ML estimates for possibly hypothetical materials.

We ran ML-DFT-r2SCAN on Sr10MgSc6Ag2Rh7 [C2/c] and found that its plasma frequency is 1.82 eV. When Ba3PdBi [No. 11] is calculated with ML-DFT-r2SCAN, the plasma frequency is 1.47 eV. When CrAu7Bi [Amm2] is calculated with ML-DFT-r2SCAN, the plasma frequency is 4.20 eV. When Mn5Pd2Au [No. 140] is calculated with ML-DFT-r2SCAN, the plasma frequency is 3.00 eV.